Estimated by a model fitted to DFT

At the ML-predicted r²SCAN level, Cr migration by the interstitial mechanism in SiC (F-43m) (3C, charge 0) shows a migration barrier of 3.2 eV.
At the estimated HSE level, manganese incorporated on the hafnium sublattice complexed with nitrogen incorporated on the oxygen sublattice in monoclinic hafnium oxide (P2_1/c) (remark: shallow levels aren't counted) shows a (0/-) charge transition level above the VBM of 2.25 eV.
At the ML-predicted HSE level, chlorine incorporated on the oxygen sublattice complexed with copper incorporated on the aluminum sublattice in α-alumina (R-3c) shows an association energy for Cl_O^+ + Cu_Al^- -> (Cl_O-Cu_Al)^0 (positive = bound) of 1.46 eV.